Surrogate-model predictions

We ran surrogate r2SCAN+rVV10 on RbBr(100) [Fm-3m] on a GeO₂(10-11) [P3₁21] substrate and found that its work of separation is 0.3 J/m². We ran surrogate r2SCAN+rVV10 on V₃Ge(110) [Pm-3n] on a Co(10-10) [P6₃/mmc] substrate and found that its work of separation is 4.64 J/m².